# Output of a DFT surrogate for known or invented materials (not first-principles results)

formula	symmetry	system	functional	result
PdSO4	Cmcm	at a temperature of 300 K	ML-r²SCAN+U	median phonon lifetime (heat-carrying modes) 14.1 ps
Rb2RaTa2O7	I4/mmm	-	ML-r²SCAN shifted to the HSE06 gap	threshold energy for direct absorption of 1 per micrometer 4.55 eV
WS2Cl12	Fdd2	-	ML-r²SCAN+U+rVV10 shifted to the HSE06 gap	birefringence Δn at 589 nm 0.141
Ga6Si6C5O5	C2/m	-	ML-r2SCAN meta-GGA	shear-wave speed cs 4.22 km/s